Estimated by a model fitted to DFT

* ferroelectric orthorhombic HfO2, nearest-neighbor pair of interstitial Co and a vacant O site: ML-estimated HSE06 pair binding energy for a Fermi level at the host's own trapped hole's level -0.65 eV
* 4H-SiC, silver atom occupying a silicon site next to lanthanum on the carbon site: ML-estimated HSE06 binding energy of the pair in charge state -1 2.95 eV